A fitted model's guesses (not first-principles results):

ML-r2SCAN run on silver tellurite (Ag2TeO3) (space group Cc) finished: highest polar longitudinal frequency = 707 cm-1
ML-r2SCAN and PBEsol+U run on MgCdSe2 (space group Pnna) finished: highest polar longitudinal frequency = 327 cm-1
ML-r2SCAN and PBEsol+U run on Y2Cr10In5Bi3S30 (space group P-1) finished: highest polar longitudinal frequency = 383 cm-1
ML-r2SCAN run on CaSr3Ge2 (space group Pmc21) finished: highest polar longitudinal frequency = 190 cm-1
ML-PBEsol+U run on Ac2CoHfO6 (space group P21/c) finished: highest polar longitudinal frequency = 650 cm-1
ML-r2SCAN run on PbAl4O7 (space group Pmn21) finished: highest polar longitudinal frequency = 1002 cm-1
ML-r2SCAN run on Rb3Fe2GaO6 (space group P21) finished: highest polar longitudinal frequency = 783 cm-1
ML-r2SCAN run on Sr5Al2O8 (space group I4/mmm) finished: highest polar longitudinal frequency = 789 cm-1
ML-r2SCAN+U and HSE06 run on NiInO(PO4) (space group C2/c) finished: highest polar longitudinal frequency = 1156 cm-1
ML-r2SCAN and r2SCAN+rVV10 run on GaAl5Te8 (space group P-42m) finished: highest polar longitudinal frequency = 372 cm-1
ML-r2SCAN run on K2ZrGe2O7 (space group C2/c) finished: highest polar longitudinal frequency = 910 cm-1
ML-r2SCAN run on chalcopyrite MgGeSb2 finished: highest polar longitudinal frequency = 271 cm-1
ML-r2SCAN and r2SCAN+rVV10 run on Ag2HgSeI2 (space group Cmc21) finished: highest polar longitudinal frequency = 226 cm-1
ML-r2SCAN run on Na2Er2B2SeO10 (space group P21/c) finished: highest polar longitudinal frequency = 1467 cm-1
ML-r2SCAN and r2SCAN+rVV10 run on Nb2Sb4P28S21 (space group Cmce) finished: highest polar longitudinal frequency = 546 cm-1
ML-r2SCAN+U and HSE06 run on In2C2N3H3F5 (space group C2/c) finished: highest polar longitudinal frequency = 3721 cm-1
ML-r2SCAN+U and HSE06 run on SrCaMn2O6 (space group P-1) finished: highest polar longitudinal frequency = 763 cm-1
ML-r2SCAN run on Ca3Nb4O12F2 (space group R-3m) finished: highest polar longitudinal frequency = 871 cm-1
ML-r2SCAN run on CsNaSnF6 (space group Pbcm) finished: highest polar longitudinal frequency = 601 cm-1
ML-r2SCAN run on InAuF6 (space group R-3) finished: highest polar longitudinal frequency = 596 cm-1
ML-r2SCAN run on Li3SF (space group R3) finished: highest polar longitudinal frequency = 570 cm-1
ML-r2SCAN and r2SCAN+rVV10 run on C10H6ZnN4O4 (space group I41/amd) finished: highest polar longitudinal frequency = 3248 cm-1
ML-r2SCAN run on ZnDyRhS4 (space group Imma) finished: highest polar longitudinal frequency = 369 cm-1
ML-r2SCAN run on CdAl2SeS3 (space group P1) finished: highest polar longitudinal frequency = 496 cm-1